Compound; Symmetry; Method; Remark; Result
P6/mmm YSi2(11-20) on R3m CsGeI3(11-20); -; ML-r²SCAN+rVV10 with HSE06 band edges; this method failed a lab check; Schottky barrier to the conduction band 0.19 eV
Ba1 Cl9 Cs3 Ge2; #164; ML-r²SCAN+rVV10; -; hole effective mass mp* 0.51 m_e